Surrogate-model predictions for known or invented materials (not simulated directly).

an ML model of a dielectric-dependent hybrid + SOC gives Y0.5Bi0.5Al0.25In0.75O3/KTaO3 on NdScO3(001) (remark: this method failed a lab check) a conduction band offset Ec(KTaO3) − Ec(Y0.5Bi0.5Al0.25In0.75O3) of -1.18 eV.
ML-r2SCAN meta-GGA gives CaSr3O4 (space group Pm-3n) a modulus of elasticity in shear of 61 GPa.
ML-r2SCAN meta-GGA predicts that a-Te21.3B16.1O54.5N8.1 (remark: a learned potential made the glass) has a DC dielectric constant of 14.2.
an ML model of the study of adsorption in HSE06+D4 (starting from r²SCAN's structures) predicts that a (01-18) slab of Ag11Mg5Pt2Pd2 (space group R-3m) has an energy of adsorption of hydrogen from D4-corrected HSE06 of -0.56 eV.
ML-r²SCAN+rVV10 gives bilayer GaGeTe (remark: this method failed a lab check) an interlayer separation energy of 0.251 J m⁻².
ML-r²SCAN+rVV10 with HSE06 band edges gives CuAu(101) on BaWO4(001) (scheelite structure) a Schottky barrier to the conduction band of 2.45 eV.
an ML model of the study of a defect (r²SCAN+rVV10, against HSE06's band edges) gives an Au_{i} center in BiSb3Te6 (space group R-3m) (remark: further charges may be stable) an E_form (mid-gap Fermi level, growth conditions favoring the defect) of 0.95 eV.
ML-r2SCAN meta-GGA predicts that CuNb6Sb2 (space group P-62m) has an incompressibility of 169 GPa.
an ML model of a dielectric-dependent hybrid + SOC gives the junction between β-AlGaO3 and β-Al0.5In0.25Ga1.25O3 on a (010) β-Al0.25In0.25Ga1.5O3 substrate (remark: this method failed a lab check) a conduction band offset Ec(β-Al0.5In0.25Ga1.25O3) − Ec(β-AlGaO3) of -0.81 eV.
ML-DD-r²SCANH with spin-orbit coupling predicts that TiSnN2 (space group Pna2_1) has an estimated E_gap of 2.03 eV.
ML-r2SCAN meta-GGA gives Ta4LaBa (space group P6/mmm) an estimated E_gap of 0.00 eV.
ML-r2SCAN meta-GGA gives the Rh2P/BAs (110) metal-semiconductor junction an areal energy density of the interface of 1.36 J m⁻².
ML-r²SCAN with HSE06 band edges predicts that the K/AlGaN2 (000-1) metal-semiconductor junction (remark: this method failed a lab check) has a Schottky barrier to the conduction band of 3.31 eV.
ML-r2SCAN meta-GGA predicts that crystalline HfSiN2 on amorphous Al2O3 (remark: a learned potential made the glass) has an unrelaxed work of separation of 1.73 J m⁻².
ML-r²SCAN+U gives one carbon and one yttrium atom with their lattice sites swapped in Y2C2O7 (space group I4_1/a) (charge: 0) a total energy change on exchanging the positions of two nearby atoms of 6.40 eV.
ML-r²SCAN+rVV10 gives the (111) surface of Na3GdCl6 (space group P21/c) a specific surface energy of 0.35 J m⁻².
ML-r2SCAN meta-GGA gives CoMgOF (space group C2/m) an E_f of -2.23 eV/atom.
ML-r²SCAN+rVV10 gives K9Cs9Br19 (space group I4_1/a) an effective hole mass of 10.3 m_0.
ML-r2SCAN meta-GGA predicts that GaSm2La4Se3 (space group P2_1/m) has an incompressibility of 58 GPa.
ML-r2SCAN meta-GGA gives ZrCrO2N (space group P-1) an estimated E_gap of 1.78 eV.
ML-r²SCAN+rVV10 gives PaYTe4 (space group P2/m) a me* of 6.0 m_0.
ML-HSE06 + SOC predicts that the junction between InxGa1−xAs (x = 0.875) and InP on a (001) In0.5Ga0.5P substrate (remark: this method failed a lab check) has a valence band offset Ev(In0.875Ga0.125As) − Ev(InP) of 0.61 eV.
ML-HSE06 hybrid DFT predicts that Mg on Bi's site in BiSb7Te12 (space group C2/m) (remark: further charges may be stable) has an acceptor level (0/−1) above Ev of 0.00 eV.
ML-HSE06 hybrid DFT predicts that Sn3CsAs3 (space group Pnma) has an estimated E_gap of 1.03 eV.